These calculated values have been blurred a little, so none is exact

When a Zr_Al-H_i pair in 2H-aluminum nitride is calculated with approximate HSE, the binding energy (positive if they attract) (between neutral defects) is 3.36 eV.